ML-r²SCAN with HSE06 band edges gives Na on Ba's site in BaBVO5 [P3221] (remark: further charges may be stable) a charge-state transition level (0/-) referenced to the VBM of 1.28 eV.